{"formula": "potassium telluride (110)/molybdenum diselenide (0001) interface", "xc": "ML-r²SCAN+rVV10 with HSE06 band edges", "valence-band edge of K2Te above that of MoSe2 [eV]": 0.3}
{"formula": "calcium sulfide (100)/lanthanum zirconate (110) interface", "xc": "ML-r²SCAN+rVV10 with HSE06 band edges", "valence-band edge of CaS above that of La2Zr2O7 [eV]": 1.8}
{"formula": "Pnma GeSe(100) on C2/c BiO2(100)", "xc": "ML-r²SCAN+rVV10 with HSE06 band edges", "valence-band edge of GeSe above that of BiO2 [eV]": 1.6}
{"formula": "Ibam SiS2(010) on R-3m CdCN2(11-20)", "xc": "ML-r²SCAN+rVV10 with HSE06 band edges", "valence-band edge of SiS2 above that of CdCN2 [eV]": -1.8}
{"formula": "silicon(111)/KPrO2(10-14) interface", "xc": "ML-r²SCAN+rVV10 with HSE06 band edges", "remark": "4f levels left out", "valence-band edge of Si above that of KPrO2 [eV]": 2.6}
{"formula": "sodium telluride (111)/copper(I) sulfide (102) interface", "xc": "ML-r²SCAN+rVV10 with HSE06 band edges", "valence-band edge of Na2Te above that of Cu2S [eV]": -0.5}
{"formula": "InGaN2(110) [wurtzite (10-10)]/copper gallium sulfide (101) interface", "xc": "ML-r²SCAN+rVV10 with HSE06 band edges", "valence-band edge of InGaN2 above that of CuGaS2 [eV]": -0.7}
{"formula": "neodymium gallate (001)/silicon(110) interface", "xc": "ML-r²SCAN+rVV10 with HSE06 band edges", "remark": "4f levels left out", "valence-band edge of NdGaO3 above that of Si [eV]": -3.9}
{"formula": "cubic zinc sulfide (110)/silica(100) (I-42d) interface", "xc": "ML-r²SCAN+rVV10 with HSE06 band edges", "valence-band edge of ZnS above that of SiO2 [eV]": 2.6}
{"formula": "P-4m2 AlInAs2(001) [zincblende (100)] on F-43m SiC(110)", "xc": "ML-r²SCAN+rVV10 with HSE06 band edges", "valence-band edge of AlInAs2 above that of SiC [eV]": 0.9}
{"formula": "strontium titanate (100)/magnesium aluminate (110) interface", "xc": "ML-r²SCAN+rVV10 with HSE06 band edges", "valence-band edge of SrTiO3 above that of MgAl2O4 [eV]": 0.8}
{"formula": "cubic zinc sulfide (110)/copper tantalum selenide (110) interface", "xc": "ML-r²SCAN+rVV10 with HSE06 band edges", "valence-band edge of ZnS above that of Cu3TaSe4 [eV]": -1.2}